Formula	Symmetry	System	Theory	Remark	Result
scandium monosulphide (ScS)	I41/amd, no. 141	(112)-oriented surface	ML-r²SCAN	-	vacuum work function 2.9 eV
Pt(110)/ML SnSe2 junction	-	-	ML-r²SCAN+rVV10 with HSE06 band edges	this method failed a lab check	n-type barrier height 0.1 eV
K2AgSbS4	Pnn2, no. 34	tin-for-antimony substitution (Sn_Sb)	ML-r²SCAN+rVV10 with HSE06 band edges	further charges may be stable	E(0/-) - E_VBM 0.5 eV
PrOCl(001) [P4/nmm]/SrTiO3(110) [Pm-3m] interface	-	-	ML-r²SCAN+rVV10	this method failed a lab check	ideal work of separation 0.8 J/m^2
CrHfTiO7	C2, no. 5	-	ML-HSE06	-	predicted band gap E_g 3.3 eV
AcCu2Au9	P4132, no. 213	-	ML-r²SCAN	-	Drude plasma frequency 3.6 eV
ScTi3N5	Cmcm, no. 63	-	ML-r²SCAN	-	E_f -1.8 eV/atom
Fe2Te3O8	C2/c	-	ML-HSE06	-	electronic dielectric constant 4.0